## ZrTi₃O₈ in Pca2₁
ML-r2SCAN results
elastic shear modulus: 78 GPa

## a-In–Ge–Te (20 at.% In, 38 at.% Ge and 42 at.% Te)
ML-r2SCAN+rVV10 results
remark: a learned potential made the glass
E_form: -0.06 eV per atom

## Mn2Si in P42/m, neutral Mn vacancy, Mn-rich
ML-r2SCAN results
E_form: 1.41 eV

## Ni2CuZn in I4/mmm
ML-r2SCAN results
resistivity ρ at 300 K: 3.95 micro-ohm cm

## Ta₃S₂ in Immm
ML-r2SCAN results
remark: without LO-TO splitting
highest Γ-point phonon frequency: 363 cm^-1

## Na3SmMn3O3(AsO4)3 in P63/m
ML-r2SCAN+U results
remark: 4f levels left out
estimated electronic band gap: 1.56 eV

## ScNbS₃ in P-6c2
ML-HSE06 results
estimated electronic band gap: 0.56 eV

## Hf₅Ge₃ (10-10) covered by Ir (110)
ML-r2SCAN+rVV10 results
remark: this method failed a lab check
work of interfacial separation: 6.10 J/m²

## a-Al-O-N (N/(N+O) = 0.78)
ML-r2SCAN results
remark: a learned potential made the glass
static k value: 10.0

## (Pr,Ga)Ox-inserted amorphous SiO₂/HfO₂ (inserted cations: 75% Pr, 25% Ga)
ML-r2SCAN results
remark: a learned potential made the glass; this method failed a lab check; the HfO2 is largely crystalline
ΔVt: -0.487 V

## Ba₂FeNi₂B₂₁As in P4/mmm
ML-r2SCAN results
B0: 175 GPa

## Sm₃O₄F in R-3m
ML-r2SCAN results
remark: 4f levels left out
estimated electronic band gap: 4.61 eV